According to ML-DFT (r2SCAN), Ca2 La1 Mn2 Sr1 (space group C2/c) has an enthalpy of formation of 0.13 eV atom⁻¹.
According to ML-r2SCAN+rVV10, Pnma YF3(111) on R-3c GaF3(10-14) (remark: this method failed a lab check) has a W_sep of 1.58 J m⁻².
At the ML-DFT (r2SCAN) level, Ni2TiB9 (space group P4/mmm) shows a bulk elastic modulus of 238 GPa.
At the ML-DFT (r2SCAN) level, Zr6Cu6Ag5Pt8 (space group Pm) shows a bulk resistivity at room temperature of 30.2 uOhm cm.